* interface between Os and F-terminated diamond(001): ML-DFT-r2SCAN interface energy per unit area -0.46 J m⁻²
* amorphous Se45Sb33S22: ML-r2SCAN+D3 (remark: a learned potential made the glass) formation energy per atom -0.14 eV atom⁻¹
* InGaTePd3S (P-4m2), neutral Ga vacancy, Ga-rich: ML-r2SCAN+rVV10 defect formation enthalpy ΔH_f 2.00 eV
* Y3Si6NiIr2Au (C2/m): ML-DFT-r2SCAN predicted electronic band gap 0.00 eV
* Cu4Ga2Nb2Hf5B(30-1) slab (Cm): ML-RPBE N adsorption energy (RPBE) -2.51 eV
* Tl2Cd3ZnO10B2(201) slab (Pbam): ML-DFT-r2SCAN valence band maximum below the vacuum level 5.93 eV
* Pt2Zn2Mg12LaCa (Fmmm), neutral point defect V_Zn, Zn-rich: ML-DFT-r2SCAN defect formation enthalpy ΔH_f 1.01 eV
* MoBiCu2FeO9 (P-1): ML-DFT-r2SCAN modulus of rigidity 52 GPa
* Zn12Ba (I4/mmm), Zn_i diffusion, path: the easiest: ML-r2SCAN on a learned potential's paths diffusion energy barrier 0.07 eV
* Pbcn W2C(010) on Pna21 ZnSiN2(100): ML-r2SCAN+rVV10 with HSE06 band edges (remark: this method failed a lab check) electron barrier height 2.05 eV
* crystalline Cu3MoC4 on amorphous HfSiO4 with 7 O/nm² between them: ML-DFT-r2SCAN (remark: a learned potential made the glass) W_sep (unrelaxed) 1.53 J m⁻²
* 1L-ZrS2 contacted by Ir(110): ML-r2SCAN+rVV10 with HSE06 band edges (remark: this method failed a lab check) electron barrier height 0.69 eV
* bismuth (R-3m), single silver impurity atom: ML-r2SCAN+rVV10 heat of solution ΔH_sol from the pure element 1.09 eV
* InGaAs2(100) [zincblende (110)] grown on cubic ZnS(110): ML-r2SCAN+rVV10 (remark: this method failed a lab check) work of separation per unit area 0.72 J m⁻²
* Ba4GdSbO8 (Cmmm): ML-HSE06 with spin-orbit coupling where it matters, over all directions electron effective mass 0.53 m_0
* PbPt/a-SiO2 stack: ML-DFT-r2SCAN (remark: a learned potential made the glass; this method failed a lab check) effective metal work function 3.85 eV
* C4H11NO2S (Pmn21): ML-DFT-r2SCAN orientation-averaged linear expansion coefficient α(300 K) 25.6 ×10⁻⁶ K⁻¹
* crystalline NbPd/a-HfO2 stack, with 2 O/nm² at the interface: ML-DFT-r2SCAN (remark: a learned potential made the glass; this method failed a lab check) effective metal work function 4.16 eV
* Fe3Y6O(001) slab (Cmc21): ML-DFT-r2SCAN γ_surf 1.07 J m⁻²
* 1L-MoSSe (S side down) contacted by TaC(100): ML-r2SCAN+rVV10 with HSE06 band edges (remark: this method failed a lab check) electron barrier height 0.18 eV
* interface between Mo2C and ZnO(000-1): ML-r2SCAN with HSE06 band edges (remark: this method failed a lab check) electron barrier height 0.18 eV
* amorphous SiO2/HfO2 interface modified by an oxide layer of 75 at.% Ce and 25 at.% Cs on a cation basis: ML-DFT-r2SCAN (remark: a learned potential made the glass; this method failed a lab check; the HfO2 is largely crystalline) shift in threshold voltage -0.714 V
* ScAgHg5Se5 (R3m): ML-r2SCAN+rVV10 E_form -0.43 eV atom⁻¹
* Zn2ZrSc (Cmcm): ML-DFT-r2SCAN ω_p 2.75 eV